## LiYF4(101)–Rh(111) interface
ML-r2SCAN+rVV10 results
remark: this method failed a lab check
reversible work per unit area to separate the interface into two free surfaces: 0.54 J m-2

## WC-terminated W2C(110)–Fe(110) interface
ML-r2SCAN+rVV10 results
remark: this method failed a lab check
reversible work per unit area to separate the interface into two free surfaces: 4.54 J m-2

## Ti-terminated Ti2GaC(0001)–Ru(0001) interface
ML-r2SCAN+rVV10 results
remark: this method failed a lab check
reversible work per unit area to separate the interface into two free surfaces: 5.82 J m-2

## Ta2Si(112)–Pt(001) interface
ML-r2SCAN+rVV10 results
remark: this method failed a lab check
reversible work per unit area to separate the interface into two free surfaces: 5.48 J m-2

## TaSi2(0001)–Ga(010) interface
ML-r2SCAN+rVV10 results
remark: this method failed a lab check
reversible work per unit area to separate the interface into two free surfaces: 2.51 J m-2

## HfSi2(101)–Co(0001) interface
ML-r2SCAN+rVV10 results
remark: this method failed a lab check
reversible work per unit area to separate the interface into two free surfaces: 3.70 J m-2

## Mo5Si3(101)–TiN(001) interface
ML-r2SCAN+rVV10 results
remark: this method failed a lab check
reversible work per unit area to separate the interface into two free surfaces: 2.52 J m-2

## Ti-terminated Ti2SC(0001)–Ru(0001) interface
ML-r2SCAN+rVV10 results
remark: this method failed a lab check
reversible work per unit area to separate the interface into two free surfaces: 5.41 J m-2

## corundum-structured In2O3(0001)–Sn(100) interface
ML-r2SCAN+rVV10 results
remark: this method failed a lab check
reversible work per unit area to separate the interface into two free surfaces: 1.02 J m-2

## ZrC(110)–CuPd(110) interface
ML-r2SCAN+rVV10 results
remark: this method failed a lab check
reversible work per unit area to separate the interface into two free surfaces: 3.80 J m-2

## Mo-terminated MoC(0001)–Na(110) interface
ML-r2SCAN+rVV10 results
remark: this method failed a lab check
reversible work per unit area to separate the interface into two free surfaces: 1.30 J m-2

## Ru(0001) on MoC(10−11) (tungsten carbide structure)
ML-r2SCAN+rVV10 results
remark: this method failed a lab check
reversible work per unit area to separate the interface into two free surfaces: 4.57 J m-2

## 4H-structured SiC(11−20)–Ru(0001) interface
ML-r2SCAN+rVV10 results
remark: this method failed a lab check
reversible work per unit area to separate the interface into two free surfaces: 3.60 J m-2

## Hf-terminated SrHfO3(101)–Os(0001) interface
ML-r2SCAN+rVV10 results
remark: this method failed a lab check
reversible work per unit area to separate the interface into two free surfaces: 1.62 J m-2

## N-terminated Ti3AlN(111)–CuZn(110) interface
ML-r2SCAN+rVV10 results
remark: this method failed a lab check
reversible work per unit area to separate the interface into two free surfaces: 2.75 J m-2

## Nb2O5(111)–V(110) interface
ML-r2SCAN+rVV10 results
remark: this method failed a lab check
reversible work per unit area to separate the interface into two free surfaces: 3.24 J m-2